Machine-learning estimates, not calculations

Task: estimate the estimated r2SCAN result for I(i) migration in InP (charge state +1).
Answer: migration barrier 1.06 eV

Q: What does ML-predicted r2SCAN give for Ni migration by the interstitial mechanism in SiGe [F-43m] (ordered zinc-blende, charge +1)?
A: The migration barrier is 0.31 eV.

Q: What does ML-estimated r2SCAN give for Pd migration by the interstitial mechanism in CaF2 [Fm-3m] (fluorite-type, charge +2)?
A: The migration barrier is 2.08 eV.

Task: estimate the surrogate r2SCAN result for diffusion of the Ga(In)-V(In) complex in bixbyite In2O3 (charge state -3).
Answer: migration barrier 2.16 eV

Q: What does ML-HSE06 give for Si(i) migration in ordered zincblende In0.5Ga0.5As (charge state -2)?
A: The migration barrier is 0.9 eV.

Task: estimate the ML-predicted r2SCAN result for W(i) migration in α-quartz GeO2 (charge state +1).
Answer: migration barrier 1.37 eV

Q: What does estimated r2SCAN give for N(i) migration in CdTe (charge state +1)?
A: The migration barrier is 0.8 eV.

Q: What does ML-estimated r2SCAN give for diffusion of the W(Ga)-V(Ga) complex in GaAs (charge state 0)?
A: The migration barrier is 2.27 eV.